Surrogate-model predictions

estimated r2SCAN+rVV10 predicts that Pm-3m MgAu(111) on Fm-3m CaS(100) (remark: this method failed a lab check: work of separation) has a work of separation (WoS) of 0.9 J/m^2. estimated r2SCAN+rVV10 predicts that CaZn2P2 (10-11) (P-3m1) grown on SrS2 (100) (I4/mcm) has a work of separation (WoS) of 0.7 J/m^2. estimated r2SCAN+rVV10 predicts that Im-3m W(110) on Fm-3m Na2Te(111) (remark: this method failed a lab check: work of separation) has a work of separation (WoS) of 0.6 J/m^2. estimated r2SCAN+rVV10 predicts that ThRh3 (110) (Pm-3m) grown on ScAlO3 (100) (Pnma) (remark: this method failed a lab check: work of separation) has a work of separation (WoS) of 1.9 J/m^2. estimated r2SCAN+rVV10 gives MoO2 (101) (P4_2/mnm) grown on C (110) (Fd-3m) (remark: this method failed a lab check: work of separation) a work of separation (WoS) of 2.9 J/m^2. estimated r2SCAN+rVV10 predicts that V6Si5 (110) (Ibam) grown on VTc (110) (Pm-3m) has a work of separation (WoS) of 5 J/m^2. estimated r2SCAN+rVV10 predicts that NiSb2 (010) (Pnnm) grown on Ta5B6 (010) (Cmmm) has a work of separation (WoS) of 2.4 J/m^2. estimated r2SCAN+rVV10 predicts that Ti2N (110) (P4_2/mnm) grown on MoSi2 (101) (I4/mmm) has a work of separation (WoS) of 4.6 J/m^2. estimated r2SCAN+rVV10 gives TaN (100) (Fm-3m) grown on VIr3 (100) (Pm-3m) a work of separation (WoS) of 4.5 J/m^2. estimated r2SCAN+rVV10 predicts that I4/mcm Ni2B(110) on R-3m RbYS2(0001) (remark: this method failed a lab check: work of separation) has a work of separation (WoS) of 0.4 J/m^2. estimated r2SCAN+rVV10 predicts that MoB2 (10-14) (R-3m) grown on Ti (10-10) (P6_3/mmc) has a work of separation (WoS) of 5.1 J/m^2. estimated r2SCAN+rVV10 gives Ti3AlC (100) (Pm-3m) grown on Zr3AlN (021) (Cmcm) a work of separation (WoS) of 3.7 J/m^2. estimated r2SCAN+rVV10 predicts that TiGe2 (111) (Fddd) grown on MnIr (112) (P4/mmm) has a work of separation (WoS) of 3.3 J/m^2. estimated r2SCAN+rVV10 gives La2O2S (0001) (P-3m1) grown on Ba2ZrO4 (001) (I4/mmm) a work of separation (WoS) of 0.6 J/m^2. estimated r2SCAN+rVV10 gives SrCaSn (100) (Pnma) grown on PbI2 (0001) (P6_3mc) a work of separation (WoS) of 0.4 J/m^2. estimated r2SCAN+rVV10 predicts that Ti2AlC (0001) (P6_3/mmc) grown on BeO2H2 (011) (P2_12_12_1) (remark: this method failed a lab check: work of separation) has a work of separation (WoS) of 1.7 J/m^2. estimated r2SCAN+rVV10 predicts that ZrB2 (0001) (P6/mmm) grown on FePt (101) (P4/mmm) has a work of separation (WoS) of 4.6 J/m^2. estimated r2SCAN+rVV10 predicts that FeSn (10-10) (P6/mmm) grown on Li3As (10-10) (P6_3/mmc) (remark: this method failed a lab check: work of separation) has a work of separation (WoS) of 0.9 J/m^2. estimated r2SCAN+rVV10 gives TiH2 (112) (I4/mmm) grown on Au (111) (Fm-3m) a work of separation (WoS) of 2.3 J/m^2. estimated r2SCAN+rVV10 gives Pm-3n Mo3Ga(111) on Pnma TaVO5(010) (remark: this method failed a lab check: work of separation) a work of separation (WoS) of 2.1 J/m^2. estimated r2SCAN+rVV10 predicts that Cu2ZnGeTe4 (001) (I-4) grown on ZnRh2O4 (100) (Fd-3m) has a work of separation (WoS) of 1.9 J/m^2.